ML-r2SCAN+rVV10 gives amorphous Hf78Al17Ti5 oxide (remark: a learned potential made the glass) a mean coordination of the cations of 6.1.
ML-r²SCAN gives Mo<sub>4</sub>Nb<sub>9</sub>Mg<sub>3</sub> in #164 a lowest plasmon of 16 eV.